Estimates for ideal, clean interfaces

{"compound": "δ-Ni2Si (100)/cubic GaP (111)B stack", "method": "surrogate r²SCAN+rVV10", "remark": "this method failed a lab check: work of separation", "work of separation [J/m²]": 2.89}
{"compound": "P21 HfZrO4(001) [ferroelectric hafnia (100)] on I-42d SiO2(100)", "method": "surrogate r²SCAN+rVV10", "work of separation [J/m²]": 2.49}
{"compound": "B2 ErMg (100)/cubic BN (110) stack", "method": "surrogate r²SCAN+rVV10", "remark": "this method failed a lab check: work of separation", "work of separation [J/m²]": 2.36}
{"compound": "tetragonal ZnSnP2 (110)/tetragonal K2HgO2 (001) stack", "method": "surrogate r²SCAN+rVV10", "work of separation [J/m²]": 0.34}
{"compound": "tetragonal Bi2O2Se (112)/trigonal MgBr2 (0001) stack", "method": "surrogate r²SCAN+rVV10", "work of separation [J/m²]": 0.25}
{"compound": "hexagonal LaCu2 (10-11)/antifluorite Li2O (111) stack", "method": "surrogate r²SCAN+rVV10", "remark": "this method failed a lab check: work of separation", "work of separation [J/m²]": 0.65}
{"compound": "tetragonal Sn (100)/α-Ga (111) stack", "method": "surrogate r²SCAN+rVV10", "work of separation [J/m²]": 1.2}
{"compound": "B-terminated rhombohedral MoB2-type MoB2 (0001)–CuAu (101) interface", "method": "surrogate r²SCAN+rVV10", "remark": "this method has passed no lab check, and failed one on pairs that react", "work of separation [J/m²]": 2.59}
{"compound": "hexagonal Ta2AlC (0001)/tetragonal W2B (211) stack", "method": "surrogate r²SCAN+rVV10", "work of separation [J/m²]": 6.15}
{"compound": "anti-CdI2-type Ta2C (01−11)–Co (0001) interface", "method": "surrogate r²SCAN+rVV10", "remark": "this method has passed no lab check, and failed one on pairs that react", "work of separation [J/m²]": 4.11}
{"compound": "Fd-3m NdMg2(110) on Fm-3m Rb2Te(110)", "method": "surrogate r²SCAN+rVV10", "remark": "this method failed a lab check: work of separation", "work of separation [J/m²]": 0.68}
{"compound": "CaCu5-type ThIr5 (11-21)/cubic RbBr (110) stack", "method": "surrogate r²SCAN+rVV10", "remark": "this method failed a lab check: work of separation", "work of separation [J/m²]": 0.71}
{"compound": "Fd-3m Y2Ti2O7(100) on Pnnm FeSe2(010)", "method": "surrogate r²SCAN+rVV10", "work of separation [J/m²]": 0.8}
{"compound": "spinel Mg2GeO4 (111)/tetragonal ScPO4 (100) stack", "method": "surrogate r²SCAN+rVV10", "work of separation [J/m²]": 1.89}
{"compound": "hexagonal NbB2 (0001)/cubic CoSi2 (111) stack", "method": "surrogate r²SCAN+rVV10", "work of separation [J/m²]": 4.53}
{"compound": "I4/mmm Y2BiO2(101) on P6/mmm TaB2(10-11)", "method": "surrogate r²SCAN+rVV10", "work of separation [J/m²]": 1.36}
{"compound": "Pm-3m Fe4N(100) on I-4 Cu2ZnGeTe4(001)", "method": "surrogate r²SCAN+rVV10", "remark": "this method failed a lab check: work of separation", "work of separation [J/m²]": 2.44}
{"compound": "hexagonal ScB2 (11-20)/rhombohedral Ti5Al2C3 (0001) stack", "method": "surrogate r²SCAN+rVV10", "work of separation [J/m²]": 4.23}
{"compound": "I4/mmm In(101) on Fm-3m Rh(100)", "method": "surrogate r²SCAN+rVV10", "work of separation [J/m²]": 3.55}
{"compound": "hexagonal MnSb (10-11)/bcc Li (110) stack", "method": "surrogate r²SCAN+rVV10", "work of separation [J/m²]": 2}
{"compound": "tetragonal MnIr (101)/cubic RuAl (110) stack", "method": "surrogate r²SCAN+rVV10", "work of separation [J/m²]": 4.42}
{"compound": "fcc Cu (100)/γ′-Cu3Al (001) stack", "method": "surrogate r²SCAN+rVV10", "work of separation [J/m²]": 3.27}
{"compound": "NaCl-type ThGe (100)/cubic ZrOS (100) stack", "method": "surrogate r²SCAN+rVV10", "remark": "this method failed a lab check: work of separation", "work of separation [J/m²]": 1.41}
{"compound": "cubic LaPt2 (111)/CrB-type NiB (010) stack", "method": "surrogate r²SCAN+rVV10", "work of separation [J/m²]": 2.87}